Estimated by a model fitted to DFT

4H-SiC (space group P63mc), Ni on Si's site next to vanadium (V, which isn't a vacancy) on Si's site | surrogate HSE06 hybrid DFT (remark: shallow levels aren't counted) | (+/0) thermodynamic transition level above the valence band edge: 0.55 eV
polar orthorhombic HfO2 (space group Pca21), Zr replacing a Hf atom next to a H interstitial | surrogate HSE06 (remark: shallow levels aren't counted) | thermodynamic charge transition level (+1/-1) from the valence band: 3.99 eV